ML estimates (not first-principles results).

(103) AlTi4Mn2 surface (space group No. 139)
functional: ML-PBEsol
electron work function: 4.00 eV

La2Ga2Ge5PdO18 (space group No. 2)
functional: ML-r²SCAN
average linear thermal expansion coefficient at 300 K: 4.9 ×10⁻⁶ K⁻¹